Neural-network predictions for known or invented materials:

With ML-r2SCAN, we obtain for trigonal KSr₂ScSi₂O₈ (P3̄m1, trigonal) a modulus of rigidity of 64 GPa.
With ML-r2SCAN, we obtain for (Lu,Sn)Ox-inserted amorphous SiO₂/HfO₂ (inserted cations: 75% Lu, 25% Sn) (remark: a learned potential made the glass; this method failed a lab check; the HfO2 is largely crystalline) a threshold-voltage change (ΔVTH) of -0.201 V.
With ML-r2SCAN+rVV10, we obtain for AgRhSe2 (R-3m) a modulus of rigidity of 19.0 GPa.
With ML-r2SCAN+rVV10 with HSE06 band edges, we obtain for Fm-3m LiF(100) on I41/a CaWO4(112), fit 2 a ΔEv (LiF relative to CaWO₄) of -1.57 eV.
Calculations on orthorhombic SrScSi₄ (Pbam, orthorhombic) with ML-r2SCAN yield an unscreened plasma frequency of 2.92 eV.
With ML-r2SCAN, we obtain for trigonal BiSb₂Te₃ (P3̄m1, trigonal) an estimated band gap Eg of 0.00 eV.
Calculations on trigonal Ba₈Ir₁₂OsPt₃(0001) surface (P3m1, trigonal) with an ML model of the study of adsorption in HSE06+D4 (starting from r2SCAN's structures) yield an oxygen adsorption energy E_ads at the HSE06-D4 level of -0.34 eV.
Calculations on the (10-10) surface of Zn5Ga3Mo3N9 (P63mc) with an ML model of the study of adsorption in HSE06 (starting from r2SCAN's structures) yield a ΔE_ads(OH) at the HSE06 level of -1.38 eV.
With an ML model of a dielectric-dependent hybrid with spin–orbit coupling, we obtain for KTaO3/Na0.5Ag0.5TaO3 on SrSnO3(001) (remark: this method failed a lab check) a ΔEv (KTaO₃ relative to Na₀.₅Ag₀.₅TaO₃) of -0.40 eV.
With ML-r2SCAN, we obtain for an Ag₃Ga/a-Al₂O₃ stack (remark: a learned potential made the glass; this method failed a lab check) an EWF of 4.02 eV.
Calculations on the CrB(010) (Cmcm)/BeS(100) (F4̄3m) interface with ML-r2SCAN+rVV10 with HSE06 band edges (remark: this method failed a lab check) yield a φBn of 1.85 eV.
With ML-r2SCAN, we obtain for orthorhombic Al₅Ge₅Ir₃Au₆ (Cmcm, orthorhombic) an unscreened plasma frequency of 3.48 eV.
Calculations on orthorhombic YScGa₂O₆ (Pmc2₁, orthorhombic) with ML-r2SCAN yield a high-frequency dielectric constant ε∞ (r2SCAN) of 4.31.
With ML-r2SCAN+U and HSE06, we obtain for Zn2FeNbO6 (P2) an ion-clamped dielectric constant of 4.93.
Calculations on tetragonal Ni₅GeP (P4/mmm, tetragonal) with ML-PBEsol yield a modulus of rigidity of 79 GPa.
With ML-r2SCAN, we obtain for cubic CdAt₂ (Fm3̄m, cubic) a static relative permittivity of 12.9.